Estimated by a model fitted to DFT

ML-estimated r2SCAN+rVV10 gives a NdGa₂ (10-12) [P6/mmm]/TiC (100) [Fm-3m] stack a work of separation (WoS) of 2.15 J/m².

ML-estimated r2SCAN+rVV10 predicts that a Ti₃AlC₂ (0001) [P6₃/mmc]/BeF₂ (10-10) [P3₁21] stack (remark: this method failed a lab check: work of separation) has a work of separation (WoS) of 1.71 J/m².

ML-estimated r2SCAN+rVV10 gives a Ti (0001) [P6₃/mmc]/MgNb₂O₆ (010) [Pbcn] stack (remark: this method failed a lab check: work of separation) a work of separation (WoS) of 3.18 J/m².

ML-estimated r2SCAN+rVV10 gives a Co (10-10) [P6₃/mmc]/Ag₃Sn (100) [Pmmn] stack a work of separation (WoS) of 2.67 J/m².

ML-estimated r2SCAN+rVV10 gives a MoP (0001) [P-6m2]/Ba₂HfS₄ (110) [I4/mmm] stack (remark: this method failed a lab check: work of separation) a work of separation (WoS) of 2.27 J/m².

ML-estimated r2SCAN+rVV10 predicts that Pa-3 RuSe2(100) on Fm-3m LiI(100) has a work of separation (WoS) of 0.75 J/m².

ML-estimated r2SCAN+rVV10 predicts that a FeNi (001) [P4/mmm]/Nb₃Au (100) [Pm-3n] stack has a work of separation (WoS) of 4.31 J/m².

ML-estimated r2SCAN+rVV10 predicts that P4/mmm MnIr(112) on I4/m Zr5Te4(110) has a work of separation (WoS) of 2.2 J/m².

ML-estimated r2SCAN+rVV10 predicts that an AlF₃ (01-12) [R-3c]/OsAl₂ (101) [I4/mmm] stack has a work of separation (WoS) of 0.56 J/m².

ML-estimated r2SCAN+rVV10 gives a ZnP₂ (001) [P4₃2₁2]/Hf₂N₂S (01-11) [P-3m1] stack a work of separation (WoS) of 0.64 J/m².

ML-estimated r2SCAN+rVV10 predicts that a HfS₂ (0001) [P-3m1]/GdScO₃ (100) [Pnma] stack has a work of separation (WoS) of 0.47 J/m².

ML-estimated r2SCAN+rVV10 gives P63/mmc Zr(0001) on I4/mmm Sr2TiO4(001) (remark: this method failed a lab check: work of separation) a work of separation (WoS) of 1.78 J/m².

ML-estimated r2SCAN+rVV10 predicts that a LiGa (110) [Fd-3m]/Ti₆O (0001) [P-31c] stack has a work of separation (WoS) of 2.68 J/m².

ML-estimated r2SCAN+rVV10 predicts that a Ba₂NF (0001) [R-3m]/NaHoS₂ (0001) [R-3m] stack has a work of separation (WoS) of 0.54 J/m².

ML-estimated r2SCAN+rVV10 predicts that a PrB₆ (111) [Pm-3m]/WC (10-11) [P-6m2] stack has a work of separation (WoS) of 3.1 J/m².

ML-estimated r2SCAN+rVV10 gives a SiC (110) [F-43m]/BaSiO₃ (001) [P2₁2₁2₁] stack a work of separation (WoS) of 1.31 J/m².

ML-estimated r2SCAN+rVV10 predicts that an Ir (111) coating on orthorhombic perovskite-structured LaInO₃ (001) (remark: this method failed a lab check: a work of adhesion's change between two substrates) has an interfacial cleavage energy of 1.89 J/m².

ML-estimated r2SCAN+rVV10 predicts that an Au (111) [Fm-3m]/Pa (110) [I4/mmm] stack has a work of separation (WoS) of 3.29 J/m².

ML-estimated r2SCAN+rVV10 predicts that I4/mmm VNi3(001) on P6222 NbSi2(0001) has a work of separation (WoS) of 4.95 J/m².

ML-estimated r2SCAN+rVV10 predicts that a ThSe (100) [Fm-3m]/AlNbO₄ (001) [C2/m] stack (remark: this method failed a lab check: work of separation) has a work of separation (WoS) of 0.87 J/m².

ML-estimated r2SCAN+rVV10 gives an Ir₃Ge₇ (110) [Im-3m]/BaGeF₆ (01-12) [R-3m] stack (remark: this method failed a lab check: work of separation) a work of separation (WoS) of 0.57 J/m².

ML-estimated r2SCAN+rVV10 predicts that a Hf₃AlN (010) [Cmcm]/CuAl (11-2) [C2/m] stack has a work of separation (WoS) of 3.92 J/m².

ML-estimated r2SCAN+rVV10 gives a CaAg (010) [Cmcm]/NiAs (10-11) [P6₃/mmc] stack a work of separation (WoS) of 2.06 J/m².

ML-estimated r2SCAN+rVV10 predicts that a Rb₂Te (110) [Fm-3m]/LaYO₃ (100) [Pnma] stack has a work of separation (WoS) of 0.84 J/m².